ML estimates for materials that may not exist (not simulated directly)

With ML-DFT-r2SCAN, we obtain for tetragonal La8Te16PIr3W9 [#139] a plasma frequency of 1.66 eV.